Machine-learning estimates, not calculations

formula, symmetry, case, theory, remark, result
bixbyite Sc2O3, -, one As atom in place of a host Sc atom and substitutional F on the O site on neighbouring sites, ML-HSE06, shallow levels aren't counted, +3/+1 ionization level above the VBM 2.57 eV
rutile TiO2, P42/mnm, Mn on Ti's site next to Se on O's site, estimated HSE06, shallow levels aren't counted, thermodynamic +4/+2 level above the valence band 0.8 eV
4H-SiC, -, P_C substitution next to a vacant carbon site, ML-predicted HSE06, shallow levels aren't counted, (0/-1) level measured from the valence band maximum 2.23 eV
β-Si3N4, -, Na substituting for Si beside Ga substituting for Si, surrogate HSE06, shallow levels aren't counted, transition level above valence band (-1/-2) 1.6 eV
bixbyite In2O3, Ia-3, Si at an O site paired with an O_i interstitial, estimated HSE06, shallow levels aren't counted, thermodynamic +4/+2 level above the valence band 1.66 eV
diamond cubic Si, Fd-3m, 1NN complex of the V_Si defect with the Pd_Si substitutional defect, estimated HSE06, shallow levels aren't counted, transition level above valence band (-1/-2) 0.82 eV
zinc-blende InP, -, V_In-Na_i complex, surrogate HSE06, shallow levels aren't counted, transition level above valence band (-1/-2) 0.47 eV
monoclinic HfO2, -, B_Hf-Re_Hf complex, estimated HSE06, shallow levels aren't counted, -3/-4 ionization level above the VBM 5.48 eV